Estimates, from a fitted model

For each compound: ML-estimated thermal conductivity [W/(m K)]; ML-estimated energy of formation [eV/atom]
RbSrF3 | 2.4 -3.67
La0.57Yb1.43Si2O7 | 3.5 -3.52
CeTa13 | 18 0.00
CaCu1.8228Ag0.0372P2 | 18 -0.67
Na4H5PdSeO3F3 | 1.4 -1.61
Ba4Tb2IrSeO8 | 1.5 -2.91
Bi0.89Sb0.11 | 8 0.00
BaEr2CuSe5 | 1.0 -1.80
Zn0.58Cd0.42Te | 2.5 -0.55
Ag2Ga4Te7 | 1.5 -0.37
VPdSn | 4.4 -0.32
CsYbZnO3 | 2.5 -2.58
NiH6Br2 | 1.9 -0.22
Cr2VSe4 | 2.1 -0.80
CrN1.88O0.12 | 20 -0.42
Gd3EuO6 | 3.5 -3.72
Tl2Pb(TeO4)2 | 1.2 -1.15
KGdSe2 (R-3m) | 2.3 -1.98
BaH4SO6 | 1.1 -1.75
BaMgO8Pb3 | 2.1 -1.67
NiPt4In | 27 -0.27
BiLiSe2 | 0.8 -0.73
Ti2As | 10 -0.90
Sr4GdB3O10 | 1.5 -3.25